Machine-learning estimates, not calculations

Q: What does ML-predicted HSE06 give for Mg at a site normally held by Hf in the first coordination shell of Be occupying one Hf site in HfZrO4 in Pc (an ordered alloy)?
A: The binding energy (positive if they attract) (Fermi level at mid-gap) is -0.34 eV.

Task: estimate the surrogate HSE06 result for the Mg_Ge-V_Si pair in SiGe, ordered as zinc blende (the real alloy is random).
Answer: pair binding energy at total charge -3 0.56 eV

Task: estimate the ML-estimated r2SCAN result for Na on Ta moving with a neighbouring V_Ta in Ta (bcc).
Answer: kinetic barrier to long-range diffusion 1.06 eV

Task: estimate the ML-estimated HSE06 result for Si on Hf's site next to Te on O's site in monoclinic HfO2 in P21/c.
Answer: binding energy (Fermi level at mid-gap) 2.26 eV